ML-DFT (r2SCAN) predicts that CaBe2 in P6/mmm has an elastic stiffness C11 of 98 GPa.
ML-DFT (r2SCAN) predicts that AgAl8Fe8La3 in Cmm2 has a smallest principal Drude plasma energy ħω_p of 1.5 eV.